Surrogate-model predictions

crystal  functional  remark  work of separation per unit area [J m-2]
I41/amd WB(112) on P-4m2 InGaP2(100) [zincblende (110)]  ML-predicted r²SCAN+rVV10  this method failed a lab check: work of separation  1.74
F-43m InAs(100) on Pnnm CaCl2(110)  ML-predicted r²SCAN+rVV10  -  0.3
cubic TiN (100) with an orthorhombic Pd<sub>3</sub>B (001) overlayer  ML-predicted r²SCAN+rVV10  -  2
bcc Na (100) with a tetragonal FePt (001) overlayer  ML-predicted r²SCAN+rVV10  -  1.75